Within ML-r2SCAN+rVV10, PbSnSe3 (P4/mbm) is found to have a bulk modulus K of 39.6 GPa.

Sr3CuZr4As8O32 (P1) was studied in ML-r2SCAN+D4, where its bulk modulus K equals 55 GPa.

BiCu4Sr2Sb3 (P-4m2) was studied in ML-r²SCAN, where its bulk modulus K equals 65 GPa.

Ag2NiY2 (I4/mmm) was studied in ML-LDA, where its bulk modulus K equals 95 GPa.

trinickel diborate (Ni3(BO3)2) (Pnnm) was studied in ML-r²SCAN, where its bulk modulus K equals 168 GPa.

Within ML-r2SCAN+rVV10, Sn2Ag3SrSb3 (P4/mmm) is found to have a bulk modulus K of 58 GPa.

Y8Sn3PIr6Pt2 (Pmm2) was studied in ML-r2SCAN+rVV10, where its bulk modulus K equals 127 GPa.

Lu3Ca9O2 (P4/mmm) was studied in ML-r2SCAN+rVV10, where its bulk modulus K equals 32.4 GPa.

Within ML-r2SCAN+rVV10, CoIn3S6 (Fdd2) is found to have a bulk modulus K of 54 GPa.

ScMgCuGa (F-43m) was studied in ML-r²SCAN, where its bulk modulus K equals 83 GPa.

Within ML-r²SCAN, InMnV6 (Pm-3) is found to have a bulk modulus K of 145 GPa.

ordered K0.25Rb0.75VO3 (P-1) was studied in ML-r²SCAN, where its bulk modulus K equals 26.2 GPa.